Estimates for ideal, clean interfaces

film of AlGa3N4(010) [wurtzite (11-20)] on SrMoO4(001) by surrogate r²SCAN+rVV10 -> work of separation 1.54 J/m²
Nb(110)/BaWO4(101) by surrogate r²SCAN+rVV10 (remark: this method failed a lab check: a work of adhesion's change between two substrates) -> work of separation 0.81 J/m²
film of ZrSiSe(001) on HfS2(0001) by surrogate r²SCAN+rVV10 (remark: this method failed a lab check: work of separation) -> work of separation 0.26 J/m²
film of LaRh2(100) on CoPt(101) by surrogate r²SCAN+rVV10 -> work of separation 3.22 J/m²